Machine-learning estimates

We ran ML-r²SCAN on scandium copper silicide (Sc2CuSi) (P4/mmm) and found that its plasma frequency is 3.66 eV.

When a Fe-for-Si substitution in Ca4GeSi3N8 (P-4) (in the growth limit that most favours this defect) is calculated with ML-r2SCAN with HSE06 band edges (remark: further charges may be stable), the formation energy with Fermi level in mid gap is 1.23 eV.

We ran ML-r2SCAN+rVV10 on amorphous Ta21P8Se62Sb9 (remark: a learned potential made the glass) and found that its density is 6.10 g/cm³.

We ran ML-r²SCAN on the (120) face of W8CN6O (P2/c) and found that its work function is 4.69 eV.

When the (001) face of SrV3Ga5IrRu2 (P-1) is calculated with ML-r²SCAN, the surface energy is 1.00 J/m².

When the (130) face of Ta3SiC (Cmcm) is calculated with ML-r²SCAN, the adsorption energy of F by r2SCAN is -1.79 eV.

When a Mg-for-La substitution in lanthanum ytterbium oxide (LaYbO3) (Pnma) (in the growth limit that most favours this defect) is calculated with ML-r2SCAN with HSE06 band edges (remark: further charges may be stable), the formation energy with Fermi level in mid gap is 0.79 eV.

We ran ML-r2SCAN with HSE06 band edges on CoAs on top of GaN(0001) (remark: this method failed a lab check) and found that its electron barrier is 0.79 eV.